Neural-network predictions (not simulated directly):

1. Al2SRh3Si4 (P-4m2): ML-r2SCAN meta-GGA Debye temperature 368 K
2. Cs6Sr6In9Au17 intermetallic (P4/nmm, No. 129): ML-r2SCAN meta-GGA Debye temperature 125 K
3. Cs15Cu6Bi10Au9 intermetallic (R-3m, No. 166): ML-r2SCAN+rVV10 Debye temperature 108 K
4. BaMgAl2Sn (Imm2): ML-r2SCAN meta-GGA Debye temperature 305 K
5. calcium ruthenium boride CaRuB4 (Pbam, No. 55): ML-r2SCAN meta-GGA Debye temperature 883 K
6. Cu2Al2Se3S (C2): ML-r2SCAN meta-GGA Debye temperature 329 K
7. MgZr2MnZn2Ge5 (P4/nmm, No. 129): ML-r2SCAN meta-GGA Debye temperature 384 K
8. MgSc21Zn7Cu12 intermetallic (C2/m, No. 12): ML-r2SCAN meta-GGA Debye temperature 361 K
9. Sr6La18AlZn3In4 (I4/mmm, No. 139): ML-r2SCAN meta-GGA Debye temperature 176 K
10. BaAgBiSe3 (P21/m): ML-r2SCAN+rVV10 Debye temperature 196 K
11. SrCrNiTe2 (I-4m2): ML-r2SCAN meta-GGA Debye temperature 197 K
12. Hf2CoPdZn intermetallic (P21/m, No. 11): ML-r2SCAN meta-GGA Debye temperature 249 K
13. calcium zinc sulfide CaZnS2 (R-3m, No. 166): ML-r2SCAN meta-GGA Debye temperature 345 K
14. Mg2Pt2Sn intermetallic (Immm, No. 71): ML-r2SCAN meta-GGA Debye temperature 244 K
15. barium manganese germanide Ba3MnGe2 (Ibam, No. 72): ML-r2SCAN meta-GGA Debye temperature 173 K
16. Y3NiAl3Sn2 intermetallic (P-62m, No. 189): ML-r2SCAN meta-GGA Debye temperature 359 K
17. YScNi2Al4 intermetallic (Amm2, No. 38): ML-r2SCAN meta-GGA Debye temperature 497 K
18. yttrium indium vanadium oxide YIn2VO6 (I-4c2, No. 120): ML-r2SCAN+U Debye temperature 445 K
19. calcium vanadium indium oxide CaV2InO6 (R3, No. 146): ML-r2SCAN meta-GGA Debye temperature 557 K
20. BaNb7Al3Fe29Pt35 (P4/mmm, No. 123): ML-r2SCAN meta-GGA Debye temperature 314 K
21. NiPTe (Pca21): ML-r2SCAN meta-GGA Debye temperature 368 K
22. Y5Sr4Pt4 (I4/m): ML-r2SCAN meta-GGA Debye temperature 170 K
23. Pr2NiCo3 intermetallic (R-3m, No. 166): ML-r2SCAN meta-GGA Debye temperature 255 K
24. Y2PTe2 (R-3m, No. 166): ML-r2SCAN+rVV10 Debye temperature 172 K